Estimates from a network trained on simulations

Compound; Space group; Theory; Shear modulus [GPa]
monoclinic Ta2BiCeCa4O12; P21, No. 4; ML-DFT (r2SCAN); 60
tetragonal rubidium tin arsenide RbSnAs; P-4m2, No. 115; ML-DFT (r2SCAN); 14.8
CsCu3TiS4; P21/m; ML-DFT (r2SCAN); 15.6
tetragonal Zr-Pd-Zn compound Zr4PdZn3; P4/mmm, No. 123; ML-DFT (r2SCAN); 37.0
tetragonal lanthanum cobalt aluminum nitride LaCoAlN; P4/nmm, No. 129; ML-DFT (r2SCAN); 60
cubic Pt5Pd6Ni4In3Sc3; I-43m, No. 217; ML-DFT (r2SCAN); 57
rhombohedral La-Pd-Al-Mg compound La2PdAl6Mg4; R-3m, No. 166; ML-DFT (r2SCAN); 46.9
orthorhombic Ir-Cu-Ga compound IrCu5Ga2; Pbam, No. 55; ML-DFT (r2SCAN); 60